Al0.49Hf0.36Ti0.15Ox glass by ML-r2SCAN+rVV10 (remark: a learned potential made the glass) → modulus of elasticity 150 GPa
Al0.47Hf0.28Ga0.25Ox glass by ML-r2SCAN+rVV10 (remark: a learned potential made the glass) → modulus of elasticity 142 GPa
tetragonal Mn5AgGe (P4/mmm) by ML-r2SCAN, from the Fermi surface → average plasma frequency ωp 3.39 eV
rhombohedral MgZnSeS (R3m), F incorporated on the S sublattice, growth conditions giving the lowest defect formation energy by ML-r2SCAN with HSE06 band edges (remark: further charges may be stable) → defect formation energy E^f for a mid-gap Fermi level 1.19 eV
P-3m1 Sm2O2S(0001)/Fd-3m ZnGa2O4(111) heterojunction by ML-r2SCAN+rVV10 with HSE06 band edges (remark: 4f levels left out) → valence-band offset (Sm2O2S minus ZnGa2O4) 1.29 eV
trigonal Ca3Y2Ti3O12 (P3m1) by ML-HSE06 → predicted Eg 4.26 eV
Sn0.43W0.36Ge0.21Ox glass by ML-r2SCAN+rVV10 (remark: a learned potential made the glass) → modulus of elasticity 63 GPa
LaScO3/Ba0.5Ca0.5TiO3 interface, strained to BaSnO3 (001) by an ML model of a dielectric-dependent hybrid + SOC (remark: this method failed a lab check) → valence-band offset (LaScO3 minus Ba0.5Ca0.5TiO3) -0.32 eV
monoclinic Al8GaSbIr2Rh6 (C2/m) by ML-r2SCAN → elastic shear modulus 79 GPa
β-Ga2O3/β-AlGaO3 on β-In0.25Ga1.75O3(010) by an ML model of a dielectric-dependent hybrid + SOC (remark: this method failed a lab check) → valence-band offset (β-Ga2O3 minus β-AlGaO3) 0.02 eV
Si0.53Ta0.22Zn0.19Ca0.06Ox glass by ML-r2SCAN+rVV10 (remark: a learned potential made the glass) → density 4.16 g/cm^3
Sb(0001)/AlPO4(10−12) (berlinite structure) interface by ML-r2SCAN+rVV10 (remark: this method failed a lab check) → work of separation (WoS) 0.19 J/m²